Approximate values from a learned model for possibly hypothetical materials (not calculations).

ML-r2SCAN+rVV10 with HSE06 band edges run on tetragonal InGaP2(100) [zincblende (110)] contacted by hexagonal TaS2(0001), coincidence cell 2 (remark: this method failed a lab check) finished: EF − Ev at the interface = 0.3 eV
ML-r2SCAN+rVV10 with HSE06 band edges run on tetragonal InGaP2(100) [zincblende (110)] contacted by rhombohedral HgIn(11-20) (remark: this method failed a lab check) finished: EF − Ev at the interface = 0.8 eV
ML-r2SCAN+rVV10 with HSE06 band edges run on P-3m1 Sb2Te(0001) on R-3m NaInSe2(01-12) (remark: this method failed a lab check) finished: EF − Ev at the interface = 1.4 eV
ML-r2SCAN+rVV10 with HSE06 band edges run on tetragonal CuGaTe2(110) contacted by cubic InTe(111) (remark: this method failed a lab check) finished: EF − Ev at the interface = 0.4 eV
ML-r2SCAN+rVV10 with HSE06 band edges run on rhombohedral Sr2NBr(0001) contacted by orthorhombic TiGe2(010) (remark: this method failed a lab check) finished: EF − Ev at the interface = 1.6 eV
ML-r2SCAN+rVV10 with HSE06 band edges run on Pm-3m TmMg(111) on Cm ScAl3N4(010) [wurtzite (11-20)] (remark: this method failed a lab check; 4f levels left out) finished: EF − Ev at the interface = 3.3 eV
ML-r2SCAN+rVV10 with HSE06 band edges run on tetragonal BaSrTi2O6(100) [perovskite (110)] contacted by tetragonal Mo2N(001) (remark: this method failed a lab check) finished: EF − Ev at the interface = 3.2 eV
ML-r2SCAN+rVV10 with HSE06 band edges run on orthorhombic Sb2Se3(101) contacted by cubic CoSi(110) (remark: this method failed a lab check) finished: EF − Ev at the interface = 0.8 eV
ML-r2SCAN+rVV10 with HSE06 band edges run on cubic KBr(100) contacted by cubic SmRh(110) (remark: this method failed a lab check; 4f levels left out) finished: EF − Ev at the interface = 4.5 eV
ML-r2SCAN+rVV10 with HSE06 band edges run on monoclinic SrAl4O7(110) contacted by cubic Fe(110) (remark: this method failed a lab check) finished: EF − Ev at the interface = 3.9 eV
ML-r2SCAN+rVV10 with HSE06 band edges run on tetragonal ZrSiO4(110) contacted by orthorhombic Nb2C(011) (remark: this method failed a lab check) finished: EF − Ev at the interface = 5.0 eV
ML-r2SCAN+rVV10 with HSE06 band edges run on cubic CdS(110) contacted by cubic VH2(111) (remark: this method failed a lab check) finished: EF − Ev at the interface = 2.0 eV
ML-r2SCAN+rVV10 with HSE06 band edges run on trigonal SnSe2(0001) contacted by hexagonal Ru7B3(11-20) (remark: this method failed a lab check) finished: EF − Ev at the interface = 1.0 eV
ML-r2SCAN+rVV10 with HSE06 band edges run on hexagonal ZnS(0001)A contacted by tetragonal PdHg(111) (remark: this method failed a lab check) finished: EF − Ev at the interface = 1.7 eV
ML-r2SCAN+rVV10 with HSE06 band edges run on monoclinic Al2Ge2O7(11-1) contacted by orthorhombic Ag3Sn(100) (remark: this method failed a lab check) finished: EF − Ev at the interface = 4.2 eV
ML-r2SCAN+rVV10 with HSE06 band edges run on Fd-3m TiW(100) [bcc (100)] on Pnma Sr2Si(100) (remark: this method failed a lab check) finished: EF − Ev at the interface = 0.8 eV